Rough figures, taken from calculations and perturbed at random.

Approximate DFT (r2SCAN) conduction band offset (Si0.5Ge0.5 relative to Si) for the interface between the Si0.5Ge0.5 film and the Si(001) substrate (remark: the alloy is an ordered stand-in): about 0.12 eV.
Evaluating the conduction band offset (In2Ge2O7 relative to PtS) for the In2Ge2O7(111)/PtS(110) interface with approximate r2SCAN+rVV10 with HSE06 band edges gives -0.3 eV.
Approximate hybrid DFT (HSE06) predicts the metastable charge-state transition level (-1/0) referenced to the VBM for the Bi_Ge-O_i associate in alpha-Ge (remark: the host may rearrange around Bi_Ge–O_i(-1)) to be 0.1 eV.
Note on N migration by the interstitial mechanism in GeO2 (P42/mnm, rutile, charge +1): three-dimensional migration energy with approximate hybrid DFT (HSE06) is about 0.66 eV.
Checked the approximate hybrid DFT (HSE06) ΔE for impurity transfer (bulk Ge → bulk Si0.5Ge0.5) for Si0.5Ge0.5 on Ge(001) with a substitutional Al impurity (Ge or Si site) at the interface (1.55 × 10¹⁴ atoms per square centimeter) (remark: the alloy is an ordered stand-in) and got 0.32 eV.
